Estimates for ideal, clean interfaces

1. MgAu(110)/ScRh₃(110) interface: surrogate r2SCAN+rVV10 work of separation 3 J/m²